{"compound": "trigonal CaLaMg2Sn2", "space_group": "#164", "method": "ML-DFT (r2SCAN)", "bulk modulus K [GPa]": 47}
{"compound": "monoclinic Ba4Cr2PbS10", "space_group": "#5", "method": "ML-r2SCAN+rVV10", "bulk modulus K [GPa]": 40}
{"compound": "Ca13Zn6BiIr2", "space_group": "P4/mmm", "method": "ML-DFT (r2SCAN)", "bulk modulus K [GPa]": 36}
{"compound": "orthorhombic SrYPtCu", "space_group": "#38", "method": "ML-DFT (r2SCAN)", "bulk modulus K [GPa]": 59}
{"compound": "monoclinic LaMgAu4Sn2", "space_group": "#12", "method": "ML-DFT (r2SCAN)", "bulk modulus K [GPa]": 86}
{"compound": "cubic CuGa5O8", "space_group": "#212", "method": "ML-DFT (r2SCAN)", "bulk modulus K [GPa]": 195}
{"compound": "Li3SbO4", "space_group": "P4122", "method": "ML-DFT (r2SCAN)", "bulk modulus K [GPa]": 93}
{"compound": "tetragonal HfScTeO6", "space_group": "#102", "method": "ML-r2SCAN+U", "bulk modulus K [GPa]": 181}
{"compound": "tetragonal Ag3GeS2", "space_group": "#139", "method": "ML-r2SCAN+rVV10", "bulk modulus K [GPa]": 73}
{"compound": "tetragonal YPdAl2", "space_group": "#123", "method": "ML-DFT (r2SCAN)", "bulk modulus K [GPa]": 96}
{"compound": "cubic BaPd3Hf4O12", "space_group": "#204", "method": "ML-r2SCAN+rVV10", "bulk modulus K [GPa]": 216}
{"compound": "NiCo5Se8", "space_group": "F-43m", "method": "ML-DFT (r2SCAN)", "bulk modulus K [GPa]": 93}
{"compound": "orthorhombic RhPt2Bi", "space_group": "#51", "method": "ML-r2SCAN+rVV10", "bulk modulus K [GPa]": 169}
{"compound": "orthorhombic ordered Hf0.75Zr0.25C", "space_group": "#55", "method": "ML-DFT (r2SCAN)", "bulk modulus K [GPa]": 242}
{"compound": "Zr3Ti4AgPt4", "space_group": "I-4", "method": "ML-DFT (r2SCAN)", "bulk modulus K [GPa]": 160}
{"compound": "monoclinic Ca3Au3Al", "space_group": "#12", "method": "ML-DFT (r2SCAN)", "bulk modulus K [GPa]": 57}